{"compound": "Zn0.25Mg0.75Se/AlAs0.0625P0.9375 heterostructure, pseudomorphic on GaP(001)", "method": "ML-HSE06 + SOC", "remark": "this method failed a lab check", "conduction-band edge of AlAs0.0625P0.9375 above that of Zn0.25Mg0.75Se [eV]": -0.28}
{"compound": "In0.9375Ga0.0625As0.9375Sb0.0625/Al0.5Ga0.5Sb heterostructure, pseudomorphic on AlSb(110)", "method": "ML-HSE06 + SOC", "remark": "this method failed a lab check", "conduction-band edge of Al0.5Ga0.5Sb above that of In0.9375Ga0.0625As0.9375Sb0.0625 [eV]": 1.37}